Predictions of a model fitted to DFT for materials that may not exist:

Calculations on monoclinic Al13O20(201) surface (C2/m) with ML-DFT (r2SCAN) yield a surface energy of 1.36 J/m². Calculations on monoclinic TaNb2W3(33-1) surface (Cc) with ML-DFT (r2SCAN) yield a surface energy of 3.11 J/m². With ML-DFT (r2SCAN), we obtain for the (20-21) surface of CrC (P63/mmc) a surface energy of 2.82 J/m². Calculations on monoclinic Cu3Rh8(31-2) surface (C2/m) with ML-DFT (r2SCAN) yield a surface energy of 2.07 J/m². With ML-DFT (r2SCAN), we obtain for hexagonal CeRh2Al(11-22) surface (P6222) a surface energy of 1.40 J/m². Calculations on tetragonal ScAlCTe(103) surface (P41) with ML-DFT (r2SCAN) yield a surface energy of 0.78 J/m². Calculations on the (11-2) surface of Sc6Fe3Ni6CoGa2 (C2/m) with ML-DFT (r2SCAN) yield a surface energy of 1.90 J/m². With ML-DFT (r2SCAN), we obtain for the (101) surface of ZrScCu (Pnma) a surface energy of 1.64 J/m².